Surrogate-model predictions

Calculations on I4/mmm WSi2(101) on P63/mmc Ru(10-11) with estimated r2SCAN+rVV10 yield an ideal work of separation (W_sep) of 5.07 J/m².

With estimated r2SCAN+rVV10, we obtain for Cd2GeAs4(001) (Pnma) on HfZrO4(001) (P-1) [baddeleyite (001)] an ideal work of separation (W_sep) of 0.7 J/m².

Calculations on NiSi2(111) (Fm-3m) on PtCoO2(0001) (R-3m) with estimated r2SCAN+rVV10 yield an ideal work of separation (W_sep) of 5.47 J/m².

With estimated r2SCAN+rVV10, we obtain for the interface between Sr(111) and M′-fergusonite-structured YTaO4(010) (remark: this method failed a lab check: a work of adhesion's change between two substrates) a separation work of 0.87 J/m².

With estimated r2SCAN+rVV10, we obtain for K2Se(111) (Fm-3m) on GaN(10-10) (P6_3mc) an ideal work of separation (W_sep) of 0.69 J/m².

Calculations on Zr5Te4(110) (I4/m) on V2AlC(0001) (P6_3/mmc) with estimated r2SCAN+rVV10 yield an ideal work of separation (W_sep) of 2.52 J/m².

Calculations on MoTe2(0001) (P6_3/mmc) on BaGeF6(11-20) (R-3m) with estimated r2SCAN+rVV10 yield an ideal work of separation (W_sep) of 0.21 J/m².

Calculations on TiSi2(001) (Cmcm) on Ti8Se3(20-1) (C2/m) with estimated r2SCAN+rVV10 yield an ideal work of separation (W_sep) of 3.64 J/m².

Calculations on Ti5Si3(10-10) (P6_3/mcm) on SrO(100) (Fm-3m) with estimated r2SCAN+rVV10 (remark: this method failed a lab check: work of separation) yield an ideal work of separation (W_sep) of 1.65 J/m².

Calculations on Pd2B(101) (Pnnm) on SeO2(100) (P4_2/mbc) with estimated r2SCAN+rVV10 (remark: this method failed a lab check: work of separation) yield an ideal work of separation (W_sep) of 0.69 J/m².

With estimated r2SCAN+rVV10, we obtain for Pm-3m Cu3Au(100) on Cmcm Pd3S(110) an ideal work of separation (W_sep) of 3.01 J/m².

With estimated r2SCAN+rVV10, we obtain for InBO3(10-11) (R-3c) on C(110) (Fd-3m) an ideal work of separation (W_sep) of 1.42 J/m².